# Surrogate-model predictions for possibly hypothetical materials (not calculations)

crystal	symmetry	system	method	remark	result
Sr8Sb4SeS	I-4	(102) surface, from the bulk band edges	ML-r2SCAN+rVV10	-	valence band maximum below the vacuum level 3.5 eV
monoclinic Sc₂Ti₄Sn₃O₃	C2/c	-	ML-r2SCAN meta-GGA	-	ħω_p 2.7 eV
ScRh₃ contact to Si(001)	-	-	ML-r2SCAN with HSE06 band edges	this method failed a lab check	electron barrier height 0.5 eV
orthorhombic BaYCuTe₂S	Cmcm	-	ML-HSE06 hybrid DFT	-	estimated Eg 1.2 eV
monoclinic ScTiSe₃	C2/m	Ti–Sc exchange defect, charge: 0	ML-r2SCAN meta-GGA	-	swap energy ΔE_swap for two nearby atoms 0.1 eV
triclinic Mn₃V₃Fe₄P₃O₂₄	P1̄	-	ML-r2SCAN+U	-	electron band mass 11 m0
YH₂(111)/PbZrO₃(011) interface, lattice match 2	-	-	ML-r2SCAN+rVV10 with HSE06 band edges	this method failed a lab check	electron barrier height 0.3 eV
cubic CdTe₂	P23	(211) surface plane	ML-r2SCAN+rVV10	-	specific surface energy 0.4 J/m2
TlSnCl3	R-3	(10-10) surface	ML-r2SCAN+rVV10	-	valence band maximum below the vacuum level 6.2 eV
MoS₂ monolayer/PdBi₂	-	-	ML-r2SCAN+rVV10 with HSE06 band edges	this method failed a lab check	electron barrier height 0.2 eV
WNi₄ contact to β-Ga₂O₃(2̄01)	-	-	ML-r2SCAN meta-GGA	-	energy per unit interface area 2.1 J/m2
monoclinic Na₂Pb₃HfS₆	C2/m	(101) surface plane	ML-r2SCAN meta-GGA	-	valence band maximum below the vacuum level 4.9 eV
tetragonal NaCu₄AgRu₂F₁₆	I4/m	-	ML-r2SCAN and HSE06	-	static relative permittivity 8
Y3Al3Zn3Co20	Fm-3m	-	ML-r2SCAN meta-GGA	without LO-TO splitting	maximum zone-center phonon frequency (no LO-TO splitting) 349 cm⁻¹
rhombohedral Sc₄Mo₅C₉	R32	-	ML-DFT-LDA	-	formation energy per atom -0.4 eV atom⁻¹
tetragonal ZrTaMnRu	P4mm	-	ML-r2SCAN meta-GGA	-	electrical resistivity at 300 K 12 μΩ-cm